Surrogate-model predictions

Crystal; Symmetry; Case; Method; Remark; Result
β-Si3N4; P63/m; interstitial C next to interstitial Fe; surrogate HSE06; -; binding energy for all-neutral constituents 1.95 eV
BeO; -; Ge_i in charge state +2, wurtzite; ML-estimated HSE06; -; kinetic barrier to long-range diffusion 1.35 eV
4H-SiC; -; Bi on C's site next to Mg on Si's site; ML-HSE06; -; pair binding energy at total charge +2 2.07 eV
monoclinic HfO2; -; complex of one Sc atom in place of a host Hf atom and one P atom in place of a host O atom at nearest-neighbour separation; surrogate HSE06; -; binding energy for E_F pinned at mid-gap -0.16 eV
silicon; -; Bi at a Si site next to a Co atom at an interstitial site; surrogate HSE06; -; binding energy (positive if they attract) (Bi_Si(0) + Co_i(0) → Bi_Si–Co_i(0)) 0.24 eV
zinc-blende GaAs; -; nearest-neighbour pair of an extra Cu atom between lattice sites and the Li_i defect; ML-HSE06; -; binding energy (positive if they attract) (Fermi level at the conduction band's bottom) 0.65 eV
zinc-blende ZnSe; -; nearest-neighbour pair of the K-on-Zn substitution and a vacant Zn site; ML-estimated HSE06; shallow levels aren't counted; energy of the 0/-1 transition above the valence band top 0.44 eV
cuprite Cu2O; -; Hf atom at an interstitial site with charge 0; ML-r2SCAN; -; migration barrier 0.84 eV